tetragonal La16Zn4Rh3Au9 (P4/mmm) / ML-DFT (r2SCAN) / Drude plasma energy (maximum over directions): 3.77 eV
orthorhombic SnSiTe4 (Cmc2_1) / ML-r2SCAN+rVV10 shifted to the HSE06 gap / estimated absorption onset relative to the band gap: 0.393 eV